Calculated results with some random noise added

beta-Si3N4, first-neighbour pair formed by interstitial O and O at a site normally held by N
functional: approximate HSE06
remark: the host may rearrange around O_N(0)
charge-neutral pair binding energy: 3.79 eV

zinc-blende InP, S occupying one P site with the Be_In substitutional defect as its nearest neighbour
functional: approximate HSE06
binding energy, neutral complex from neutral partners: 1.65 eV